Rough figures, taken from calculations and perturbed at random

When a N–Cu defect pair (N_O–Cu_i) in monoclinic HfO2 (space group P2_1/c) is calculated with approximate HSE06 hybrid DFT, the complex binding energy (energy released on pairing) for N_O′ + Cu_i• ⇌ (N_O-Cu_i)× is 0.79 eV.